Estimates, from a fitted model

# ML-estimated Debye temperature Θ_D [K]; ML-estimated bulk modulus [gigapascals]
SmIr1.96Pt0.04Si2 | 334 173
LaAgCo$_4$ | 265 107
Zn$_{0.95}$Rh$_{0.05}$ | 330 91
La$_2$Pt$_3$Bi | 199 110
BaSbAl | 253 37.2
CeIn$_5$Pt$_3$ | 221 112
ScBiPt | 234 120
Ho$_{0.06}$Tb$_{1.94}$Ni$_{1.78}$In | 256 80
Tl$_5$Se$_3$ | 99.1 23.1
Ce$_2$Pd$_{2.06}$Mg$_{0.94}$ (No. 127) | 192 63
Mn$_2$P$_4$O$_{13}$ | 454 53
Ba$_{0.79}$Eu$_{6.21}$Rh$_3$ | 138 33.7
TaPtGe5 (Cmcm) | 315 133
SrTaAgO$_3$ | 317 122
Co3NPb | 264 155
NbPbSe$_2$ | 162 62
Lu3Co4Ga13 | 321 109
CsNi2P2 | 246 44.5
AlBr | 213 18.9
Zr$_2$InN | 403 157
Zr$_3$Mo | 212 109
NiSb$_2$Nb | 306 119
ZrFe$_2$Si$_2$ | 515 171
AlGa3InSe4 | 218 37.0